These notes report only estimates from a machine-learned model of what the named methods would give, not calculations or measurements. Some random noise has been added.

The interfacial segregation energy (energy at the preferred interface site, taking the semiconductor interior as zero) for one platinum atom in an interstitial position at the interface of SiGe(110) with an overlayer of YSi (remark: an idealized interface), according to surrogate r²SCAN, is -2.4 eV.
Using surrogate r²SCAN, we find that the dopant segregation energy (best interface site relative to the semiconductor interior, negative if the interface is preferred) for zinc at an interstitial site at the interface between HfMo2 and SiGe(001) (remark: an idealized interface) is -2.80 eV.
Q: What is the surrogate HSE06 binding energy (positive if they attract) (between neutral defects) for Na$_\text{i}$-Li$_\text{i}$ in Cu2 O1 (Pn-3m)? A: about 1.5 eV.
The value we adopt for the surrogate r2SCAN+rVV10 work of separation after relaxation of Mo(110) on ZrO2(001) (tetragonal zirconia structure) with boron impurities at 8.9e14 cm⁻² where the two meet (remark: this method failed a lab check: a work of adhesion's change between two substrates) is 2.0 J m⁻².
If you need the binding energy (positive if they attract) (between neutral defects) for a Cu substitutional on Zn neighboring a Pt substitutional on Zn (CuZn–PtZn) in ZnSe, surrogate HSE06 gives 2.0 eV.
The table lists the surrogate HSE06 pairing energy for neutral defects (> 0 is attractive) for the Te–Br complex (Te(O)–Br(O)) in alpha-aluminum oxide as 0.28 eV.
With exchange and correlation described by surrogate r²SCAN, the bulk-to-interface segregation energy for an extra hydrogen atom between lattice sites sitting between the HfGe film and the Si(111) surface (remark: an idealized interface) is -1.1 eV.
